Fm-3m SrF2(111) on P42/mnm GeO2(100) by ML-r2SCAN+rVV10 with HSE06 band edges → valence band offset of SrF2 with respect to GeO2 -1.50 eV
amorphous In78Ge11Si6Sn5 oxide by ML-r²SCAN (remark: a learned potential made the glass) → total dielectric constant (electronic + ionic) 14.7
Ti8CrTe2Se12 (C2/m) by ML-HSE → estimated E_g 0.00 eV
triclinic SrAgAuGeSe4 (P-1, #2) by ML-HSE → ε_∞ 6.97
In0.0625Ga0.9375As/Al0.25Ga0.75As0.9375P0.0625 on GaAs(001) by ML-HSE06+SOC (remark: this method failed a lab check) → valence band offset of In0.0625Ga0.9375As with respect to Al0.25Ga0.75As0.9375P0.0625 0.20 eV
film of Co (0001) on Y2SiO5 (−111) by ML-r2SCAN+rVV10 with HSE06 band edges → n-type Schottky barrier 2.95 eV
Pd, Ni at infinite dilution by ML-r²SCAN → E_sol relative to the pure solute element 0.03 eV
tetragonal SrBeO2 (I-42d, #122) by ML-r²SCAN → static dielectric constant 14.0
orthorhombic Y2Sc8InSe8 (P21212, #18) by ML-r²SCAN → B_0 81 GPa
rhombohedral Y4Ge2P2C3 (R-3m, #166) by ML-GGA-PBEsol → B_0 110 GPa
monoclinic ordered Rb1.5K0.5TlF3 (C2/m, #12) by ML-r²SCAN → electron band mass 0.71 m0
Cmcm TlI(010) on I4/mmm Pr2O2Te(101) by ML-r2SCAN+rVV10 with HSE06 band edges (remark: 4f levels left out) → valence band offset of TlI with respect to Pr2O2Te -0.97 eV
Ag(001) on VSi2(0001) (C40 structure) by ML-r2SCAN+rVV10 (remark: this method failed a lab check) → ideal work of separation 2.10 J m-2
triclinic Cs7GeAs7S15 (P1, #1), temperature: 300 by ML-r2SCAN+rVV10 → isotopically pure average lattice thermal conductivity at 300 K (r2SCAN, BTE) 0.280 W/m-K
orthorhombic CuAg2SbAuS3 (C2221, #20), substitutional Te impurity at the Sb site (Te_Sb), in the growth that favours it most by ML-r2SCAN with HSE06 band edges (remark: further charges may be stable) → ΔH_f (E_F = E_VBM + E_g/2) 0.95 eV
tetragonal Sr4Hf3O10 (I4/mmm, #139), missing O atom (v_O) by ML-DD-RSH-CAM (remark: further charges may be stable) → (+1/0) CTL above the VBM 5.34 eV